According to ML-DFT (r2SCAN), ThVO₄Cl (space group No. 12) has an average linear thermal expansion coefficient at 300 K of 5 ×10⁻⁶ K⁻¹.

At the ML-r2SCAN+rVV10, quasi-harmonic to first order level, Zr₁₀In₃Bi₃ (space group No. 65) shows a mean linear thermal expansion coefficient at 300 K from r2SCAN of 9 ×10⁻⁶ K⁻¹.

According to ML-DFT (r2SCAN), LaRu₂Al₂B (space group No. 123) has an average linear thermal expansion coefficient at 300 K of 7 ×10⁻⁶ K⁻¹.

According to ML-r2SCAN+rVV10, FrY₂CuS₄ (space group No. 63) has an average linear thermal expansion coefficient at 300 K of 13 ×10⁻⁶ K⁻¹.

According to ML-r2SCAN, quasi-harmonic to first order, Ca₂CoFeO₅ (space group No. 46) has a mean linear thermal expansion coefficient at 300 K from r2SCAN of 11 ×10⁻⁶ K⁻¹.

At the ML-DFT (r2SCAN) level, HfTiSi2 (space group P63/mmc) shows an average linear thermal expansion coefficient at 300 K of 8 ×10⁻⁶ K⁻¹.

According to ML-DFT (r2SCAN), Y₃Ni₂Ge₁₆Ru₂Pb₇ (space group No. 62) has an average linear thermal expansion coefficient at 300 K of 13 ×10⁻⁶ K⁻¹.

According to ML-DFT (r2SCAN), MgSi₉C₉ (space group No. 156) has an average linear thermal expansion coefficient at 300 K of 3 ×10⁻⁶ K⁻¹.

According to ML-DFT (r2SCAN), SrMo₂O₆ (space group No. 2) has an average linear thermal expansion coefficient at 300 K of 7 ×10⁻⁶ K⁻¹.

At the ML-DFT (r2SCAN) level, HfAl2Ru6O2 (space group P1) shows an average linear thermal expansion coefficient at 300 K of 7 ×10⁻⁶ K⁻¹.

According to ML-r2SCAN, quasi-harmonic to first order, Ni₂Be₃B (space group No. 166) has a mean linear thermal expansion coefficient at 300 K from r2SCAN of 10 ×10⁻⁶ K⁻¹.

According to ML-r2SCAN, quasi-harmonic to first order, ZnCd₃Cu₉Pd₄ (space group No. 107) has a mean linear thermal expansion coefficient at 300 K from r2SCAN of 16 ×10⁻⁶ K⁻¹.

At the ML-DFT (r2SCAN) level, fergusonite GdNbO₄ shows an average linear thermal expansion coefficient at 300 K of 10 ×10⁻⁶ K⁻¹.

At the ML-r2SCAN, quasi-harmonic to first order level, Ti₃Si₄N (space group No. 166) shows a mean linear thermal expansion coefficient at 300 K from r2SCAN of 9 ×10⁻⁶ K⁻¹.

According to ML-r2SCAN, quasi-harmonic to first order, SrYAl4 (space group F-43m) has a mean linear thermal expansion coefficient at 300 K from r2SCAN of 13 ×10⁻⁶ K⁻¹.

At the ML-DFT (r2SCAN) level, Cu₂AgAu₉ (space group No. 123) shows an average linear thermal expansion coefficient at 300 K of 18 ×10⁻⁶ K⁻¹.